Approximate values: calculated results with some random noise added.

For a defect pair of sulfur substituting for oxygen and yttrium substituting for hafnium in monoclinic hafnium dioxide (remark: the host may rearrange around S_O–Y_Hf(+5); S_O–Y_Hf(+5) may not be converged; a level of S_O–Y_Hf may be missing), the metastable (5+/4+) defect level below the bottom of the conduction band expected from approximate DFT-HSE06 is about 3.4 eV.
The approximate DFT-r2SCAN data give the energy for Si-site substitution in the Si0.75Ge0.25 interior with respect to the main interfacial site for the Si0.75Ge0.25/Si(110) heterojunction with Sb on an interfacial Ge or Si site (1.19×10¹⁴ atoms/cm²) (remark: the alloy is an ordered stand-in) as about 0.0 eV.
Checked the approximate DFT-HSE06 interstitial site energy at the interface, referenced to the main interface site for an interstitial Na atom at the GaAs-on-Ge(001) interface (1.55×10¹⁴ atoms/cm²) and got -0.05 eV.
In the case of a defect pair of hafnium substituting for aluminum and nitrogen substituting for oxygen in corundum (aluminium oxide), the binding energy Eb (> 0 is attractive) for Hf_Al^{+} + N_O^{-} ⇌ (Hf_Al–N_O)^{0} from approximate DFT-r2SCAN is 0.49 eV.
Property: metastable (-/2-) defect level above the top of the valence band; system: a defect pair of lutetium substituting for hafnium and nitrogen substituting for oxygen in m-hafnium dioxide; approximate DFT-r2SCAN value: about 0.9 eV.
The ideal work of separation for cubic ruthenium aluminide (100)/orthorhombic iridium monosilicide (101), according to approximate r2SCAN+rVV10, is 5.44 J/m2.
Applied to Zn0.9375Cd0.0625S/GaAs0.3125P0.6875 on Al0.9375Ga0.0625P(110), approximate HSE06 + SOC gives the ΔEv (Zn0.9375Cd0.0625S relative to GaAs0.3125P0.6875) as about -1.4 eV.
Result for a defect pair of nitrogen substituting for oxygen and yttrium substituting for hafnium in monoclinic hafnium dioxide (P21/c, #14), approximate DFT-HSE06 level, metastable (-/2-) defect level above the top of the valence band: about 1.7 eV.
We report the approximate HSE06 + SOC ΔEc (GaAs relative to Al0.1875Ga0.8125As) for the interface of AlGaAs (18.75% Al) with gallium arsenide grown on GaAs(110) as -0.13 eV.
For a defect pair of oxygen substituting for nitrogen and the hydrogen interstitial in zincblende boron nitride, the approximate DFT-HSE06 binding energy Eb (> 0 is attractive) for neutral pair from neutral constituents is about 4.14 eV.
The short answer is that the approximate r2SCAN with hybrid band edges electron barrier height for amorphous Ta0.8B0.2O2.3 on GaN (remark: a learned potential made the glass; this method failed a lab check: barrier for electrons) is 1.57 eV.
Based on approximate DFT-HSE06, the binding energy Eb (> 0 is attractive) for EF at the VBM for a defect pair of zinc substituting for aluminum and an aluminum monovacancy in wurtzite aluminium nitride (P63mc, #186) (remark: Zn_Al–v_Al(+1) can rearrange into a lower defect; Zn_Al–v_Al can rearrange into a lower defect; v_Al can rearrange into a lower defect) is estimated at -0.43 eV.
The approximate r2SCAN+rVV10 with HSE06 band edges data give the ΔEc (InS relative to InGaAs2) for the orthorhombic indium monosulfide (010)/tetragonal InGaAs2(100) [zincblende (110)] heterointerface as about 0.63 eV.
Our approximate r2SCAN+rVV10 with HSE06 band edges estimate of the ΔEc (HfNCl relative to PtSe2) for a vertical hafnium nitride chloride/platinum diselenide heterostructure of monolayers is about -0.41 eV.
For a vertical WSi2N4/Mo0.5W0.5Te2 heterostructure of monolayers (remark: this method failed a lab check: barrier for holes), the ΔEv (Mo0.5W0.5Te2 relative to WSi2N4) expected from approximate r2SCAN+rVV10 with HSE06 band edges is 0.7 eV.
